Output of a DFT surrogate for real and hypothetical materials (not calculations):

## In0.625Al0.0625Ga0.3125P/AlP heterojunction on a (001) GaAs substrate
ML-HSE06 + spin-orbit coupling results
remark: this method failed a lab check
valence-band edge of In0.625Al0.0625Ga0.3125P above that of AlP: 0.42 eV

## Sn8Ag3Y3Ca5 (C2/m)
ML-DFT-r2SCAN results
B_0: 55 GPa

## ThTl2Cl6 (P2_1/c)
ML-r²SCAN+rVV10, without spin-orbit coupling, averaged at 300 K results
direction-averaged hole mass: 2.86 m_0

## ZrB12/InAlP2(110) metal-semiconductor junction
ML-DFT-r2SCAN results
areal energy density of the interface: 1.50 J m-2

## amorphous Cu–Ni–La–Co alloy (45 at.% Cu, 23 at.% Ni, 16 at.% La and 16 at.% Co)
ML-DFT-r2SCAN results
remark: a learned potential made the glass
density: 8.11 g cm⁻³

## BiPO4(0001) (P3_121) on Bi2Se3(0001) (R-3m)
ML-r²SCAN+rVV10 with HSE06 band edges results
valence-band edge of BiPO4 above that of Bi2Se3: -1.81 eV

## Sn9ZrO20 (C2/m)
ML-DFT-HSE06 results
predicted band gap E_g: 3.10 eV

## Mg2CaTeO6 (R3)
ML-DFT-r2SCAN results
remark: without LO-TO splitting
highest Γ-point phonon frequency: 711 cm-1

## Y2InB2 (Cmmm)
ML-DFT-r2SCAN results
modulus of rigidity: 65 GPa

## amorphous SiO2/HfO2 stack with an oxide layer whose cations are 75% gadolinium and 25% lutetium
ML-DFT-r2SCAN results
remark: a learned potential made the glass; this method failed a lab check; the HfO2 is largely crystalline
ΔV_T: -0.395 V

## AuNiB (Cmcm)
ML-DFT-r2SCAN results
plasma frequency: 5.07 eV

## Er2NBr2 (P-3m1), (0001) surface
ML-r²SCAN+rVV10 results
γ_surf: 0.13 J m-2

## Mg3Pr (Pnma)
ML-DFT-r2SCAN results
plasma frequency: 2.54 eV

## Cu2Sr3Ge3 (Cmcm)
ML-DFT-r2SCAN results
average linear thermal expansion coefficient at 300 K: 16.8 ppm/°C

## Ni6Co2YCaB2 (Cmmm)
ML-DFT-r2SCAN results
B_0: 158 GPa

## PdZr/amorphous HfO2 gate stack
ML-DFT-r2SCAN results
remark: a learned potential made the glass
unrelaxed W_ad: 3.15 J m-2